Surrogate-model predictions

1. hafnon, HfSiO4, nearest-neighbour configuration of the Cl_O substitutional defect and Cl substituting for O: ML-HSE06 (remark: shallow levels aren't counted) 0/-2 level, VBM-referenced 6.55 eV
2. sinoite (Si2N2O), one Cl atom in place of a host N atom with Ga substituting for Si as its nearest neighbour: ML-predicted HSE06 (remark: shallow levels aren't counted) E(-1/-3) − E_VBM 6.33 eV
3. monoclinic ZrO2, 1NN complex of a single Sn atom replacing Zr with the V_Zr defect: ML-predicted HSE06 (remark: shallow levels aren't counted) transition level above valence band (-1/-2) 2 eV
4. HfZrO4 (Pc), nearest-neighbor pair of a C_i interstitial and a F atom occupying an O site, an ordered alloy: ML-predicted HSE06 (remark: shallow levels aren't counted) ε(+1/-1) referenced to the valence band edge 3.44 eV
5. bulk 2H-MoS2, vacancy on the Mo site beside Ca at a Mo site: ML-estimated HSE06 (remark: shallow levels aren't counted) location of ε(-2/-3) above the valence band edge 1.36 eV
6. bulk hexagonal BN, complex of Mg substituting for B and a single Ni interstitial at nearest-neighbour separation: ML-HSE06 (remark: shallow levels aren't counted) ε(0/-1) referenced to the valence band edge 3.84 eV
7. m-HfO2, complex of substitutional P on the O sublattice and Ta at a Hf site: estimated HSE06 (remark: shallow levels aren't counted) location of ε(+4/+2) above the valence band edge 2.1 eV
8. wurtzite AlN, complex of Be substituting for Al and Sc occupying one Al site at nearest-neighbour separation: surrogate HSE06 (remark: shallow levels aren't counted) 0/-1 level relative to the VBM 1.04 eV
9. wurtzite GaN, Sr on Ga's site next to interstitial Cr: ML-predicted HSE06 (remark: shallow levels aren't counted) thermodynamic +1/0 level above the valence band 2.26 eV
10. monoclinic Ga2O3, empty Ga lattice site adjacent to Mo substituting for Ga: ML-estimated HSE06 (remark: shallow levels aren't counted) transition level above valence band (+2/+1) 0.95 eV
11. sphalerite ZnTe, Hf on Zn's site next to K on Zn's site: ML-estimated HSE06 (remark: shallow levels aren't counted) location of ε(+1/-1) above the valence band edge 1.76 eV
12. diamond (C), substitutional Ti on the C sublattice beside Sn at a C site: surrogate HSE06 (remark: shallow levels aren't counted) +1/0 ionization level above the VBM 2.9 eV
13. alpha-Al2O3 (R-3c), Zn atom occupying an Al site beside Be substituting for Al: ML-predicted HSE06 (remark: shallow levels aren't counted) transition level above valence band (-1/-2) 1.85 eV
14. litharge-type SnO, W-on-Sn substitution and the Be-on-Sn substitution side by side: estimated HSE06 (remark: shallow levels aren't counted) +2/0 ionization level above the VBM 0.1 eV
15. zircon, ZrSiO4, 1NN complex of one As atom in place of a host O atom with Ti occupying one Si site: ML-estimated HSE06 (remark: shallow levels aren't counted) +1/0 charge-state transition energy above the VBM 2.82 eV
16. zinc-blende AlAs (F-43m), complex of Ba occupying one Al site and a single N interstitial at nearest-neighbour separation: ML-estimated HSE06 (remark: shallow levels aren't counted) location of ε(0/-1) above the valence band edge 1.16 eV
17. cuprite Cu2O, complex of arsenic replacing an oxygen atom and an extra, interstitial cobalt atom: ML-HSE06 (remark: shallow levels aren't counted) ε(+2/+1) referenced to the valence band edge 0.3 eV
18. zinc-blende GaAs (F-43m), single K interstitial next to an interstitial Be atom: ML-HSE06 (remark: shallow levels aren't counted) ε(+3/+1) − E_V 0.64 eV
19. InGaZnO4 (P2/m), P atom occupying a Zn site paired with Ti at a Zn site, an ordered alloy: surrogate HSE06 (remark: shallow levels aren't counted) position of the +5/+3 level above the VBM 1.8 eV
20. zinc-blende CdTe, nearest-neighbour configuration of F at an interstitial site and the Cd vacancy: estimated HSE06 (remark: shallow levels aren't counted) -2/-3 level relative to the VBM 1.15 eV
21. 2H-WSe2, C_Se-Ga_W pair: ML-estimated HSE06 (remark: shallow levels aren't counted) transition level for +1/0 relative to the VBM 0.1 eV
22. alpha-quartz SiO2 (P3221), Cu at an interstitial site paired with the Cu interstitial at nearest-neighbour distance: estimated HSE06 (remark: shallow levels aren't counted) energy of the +2/0 transition above the valence band top 4.11 eV
23. cubic BAs (F-43m), W on B's site next to interstitial As: ML-estimated HSE06 (remark: shallow levels aren't counted) transition level for +2/+1 relative to the VBM 0.75 eV
24. diamond cubic Si (Fd-3m), Fe interstitial directly beside the H_i defect: estimated HSE06 (remark: shallow levels aren't counted) ε(+1/0) − E_V 0.05 eV
25. 4H-SiC, Br at a Si site paired with a F interstitial: ML-estimated HSE06 (remark: shallow levels aren't counted) -1/-2 ionization level above the VBM 2.94 eV
26. wurtzite BeO, 1NN complex of one P atom in place of a host O atom with Ti occupying one Be site: estimated HSE06 (remark: shallow levels aren't counted) ε(+1/0) − E_V 5.32 eV
27. ceria (CeO2) (Fm-3m), Ni_i defect immediately neighbouring interstitial Mn: ML-predicted HSE06 (remark: shallow levels aren't counted) thermodynamic +7/+6 level above the valence band 0.53 eV
28. Ge-I, Al_Ge substitutional defect next to In occupying one Ge site: surrogate HSE06 (remark: shallow levels aren't counted) transition level above valence band (-1/-2) 0.37 eV
29. wurtzite ZnO (P63mc), Ge_Zn-H_i pair: ML-estimated HSE06 (remark: shallow levels aren't counted) transition level above valence band (+3/+1) 1.65 eV
30. β-Si3N4 (P63/m), Fe on Si's site next to Fe on Si's site: surrogate HSE06 (remark: shallow levels aren't counted) location of ε(-3/-4) above the valence band edge 4.92 eV
31. rutile TiO2, one Ta atom in place of a host Ti atom next to Ga on the Ti sublattice: estimated HSE06 (remark: shallow levels aren't counted) energy of the +2/+1 transition above the valence band top 0.23 eV
32. cassiterite (SnO2), copper substituting for tin next to iodine substituting for oxygen: ML-estimated HSE06 (remark: shallow levels aren't counted) thermodynamic charge transition level (0/-1) from the valence band 1.87 eV